Estimated by a model fitted to DFT

{"compound": "diamond-cubic Si", "system": "vacancy-mediated N diffusion on the Si sublattice, doubly positive", "method": "ML-DFT-r2SCAN", "migration barrier [eV]": 2.79}
{"compound": "2H-MoS2", "space_group": "P63/mmc", "system": "Nb on Mo's site next to Ti on Mo's site", "method": "surrogate DFT-HSE06", "remark": "shallow levels aren't counted", "trap level Et − Ev (3−/2−) [eV]": 1.14}